This document contains no calculations or measurements, only machine-learned estimates of what each named method would give. Some random noise has been added.

The short answer is that the estimated HSE06 defect-pair binding energy (all species neutral, positive for attraction) for a single S atom replacing Ge adjacent to an extra N atom between lattice sites in SiGe, ordered as zinc blende (the real alloy is random) is 1.6 eV.
Note on SiGe with the Pt_Si substitutional defect sitting right next to W occupying one Ge site: pair binding energy (neutral charge states, negative if unbound) with estimated HSE06 is about 0.8 eV.
Our estimated HSE06 estimate of the defect-pair binding energy for a single Au atom replacing Ge directly beside a single Mn interstitial in Ge (remark: all defects neutral) is about 1.36 eV.
Checked the estimated HSE06 binding energy (drop in energy from two distant neutral defects to one neutral pair) for SiGe, ordered as zinc blende (the real alloy is random) containing La occupying one Si site and the B_i defect as nearest neighbours and got 2.92 eV.
Estimated HSE06 binding energy (energy released when two neutral defects form a neutral pair) for the Ti interstitial and Au occupying one Si site on neighbouring sites in silicon: 1.93 eV.
The value we adopt for the estimated HSE06 pair binding strength (energy by which the neutral pair lies below its separate neutral constituents) of SiGe, ordered as zinc blende (the real alloy is random) containing Re occupying one Si site and Nb at an interstitial site as nearest neighbours is 2.31 eV.
The table lists the estimated HSE06 interstitial detachment energy (cost of moving the added interstitial far from the cluster, all species neutral) for Si containing an interstitial Pd atom attached to the vacancy-dopant cluster Al3V as 3.0 eV.
If you need the cluster binding energy (isolated neutral vacancy and dopants minus the neutral cluster) for a complex of one vacancy and one N and one S on adjoining lattice sites in silicon, estimated HSE06 gives 5.4 eV.
With the estimated HSE06 functional, the pair dissociation energy (energy needed to split the neutral pair into isolated neutral defects) for Mg at a site normally held by Si and Ti on the Si sublattice side by side in silicon works out to 1.4 eV.
For reference, the estimated HSE06 pair binding energy for the Cr_i defect and one Nb atom in place of a host Ge atom side by side in SiGe, ordered as zinc blende (the real alloy is random) (remark: all defects neutral) is about 2.1 eV.
Q: What is the estimated HSE06 interstitial binding energy (relative to the existing neutral cluster and a distant neutral interstitial, positive if bound) for the Cu_i defect attached to a complex of one vacancy and two Ge on adjoining lattice sites in Si (Fd-3m)? A: 3.72 eV.
The entry for a single Ta interstitial as a nearest neighbour of Pt substituting for Si in SiGe, ordered as zinc blende (the real alloy is random) records the estimated HSE06 pair binding energy (neutral charge states, negative if unbound) as 2.0 eV.
As for a complex of Ag occupying one Si site and a single Ga atom replacing Ge at nearest-neighbour separation in SiGe, ordered as zinc blende (the real alloy is random), the binding energy (neutral pair relative to its separate neutral parts, positive if bound) with estimated HSE06 comes out at about 0.26 eV.
The value we adopt for the estimated HSE06 pair stabilization energy (energy saved by combining two neutral defects into a neutral complex) of the Al interstitial directly beside the Na-on-Ge substitution in SiGe is about 4.20 eV.
Our estimated HSE06 estimate of the neutral-pair binding energy (positive when the pair is more stable than its separate neutral parts) for substitutional As and one Li atom in an interstitial position on neighbouring sites in Si is 0.29 eV.
For substitutional Cr on the Si site next to interstitial Co in SiGe, ordered as zinc blende (the real alloy is random), estimated HSE06 gives the binding energy (neutral pair relative to its separate neutral parts, positive if bound) as 2.1 eV.
Our estimated HSE06 estimate of the pair binding strength (energy by which the neutral pair lies below its separate neutral constituents) for a pair of adjacent defects in germanium comprising Ga substituting for Ge and the Hf_Ge substitutional defect is about 0.2 eV.
For Si (Fd-3m) with As on the Si sublattice sitting right next to the Fe_i defect, we find the estimated HSE06 defect binding energy (pair and separate parts all uncharged, positive means bound) to be about 0.0 eV.
